Formula	Functional	Result
P-1 In4Sn3O12(001) on P-4m2 AlInP2(100) [zincblende (110)]	ML-r2SCAN+rVV10 with HSE06 band edges	valence-band offset (In4Sn3O12 minus AlInP2) -2.33 eV
cubic CsBr(110) on a tetragonal SrO2(001) substrate	ML-r2SCAN+rVV10 with HSE06 band edges	valence-band offset (CsBr minus SrO2) -0.31 eV
Pnma Ca3AsN(001) on Pnma YAlO3(100)	ML-r2SCAN+rVV10 with HSE06 band edges	valence-band offset (Ca3AsN minus YAlO3) 4.83 eV
tetragonal Ba4As2O(110) on a monoclinic AlNbO4(001) substrate	ML-r2SCAN+rVV10 with HSE06 band edges	valence-band offset (Ba4As2O minus AlNbO4) 4.82 eV